ML-estimated static dielectric constant of Na2AgCl3 is 7.9 at RT.

ML-estimated static dielectric constant of Er0.4Fe0.6F3 (#62) is 5.9 at RT.

ML-estimated static dielectric constant of Ba2Ho0.94Dy0.06NbY0.018O6.036 is 51 at RT.

ML-estimated static dielectric constant of CeNbO6Zr is 35 at RT.

ML-estimated static dielectric constant of Ga1.4In0.6O3 is 9 at RT.

ML-estimated static dielectric constant of LaTaS4 is 23 at RT.

ML-estimated static dielectric constant of Ba3O7Ti2 is 130 at RT.

ML-estimated static dielectric constant of SiC0.99N0.01 is 10 at RT.

ML-estimated static dielectric constant of Na0.94Li0.06F is 5.7 at RT.